monoclinic Ag$_5$Zn$_2$Ga$_5$ (C2/m) was studied in ML-r2SCAN, where its lowest plasmon equals 11.5 eV.
monoclinic Zn$_3$Cu$_4$Bi$_3$Pd$_{13}$ (C2/m) was studied in ML-r2SCAN, where its lowest plasmon equals 12.0 eV.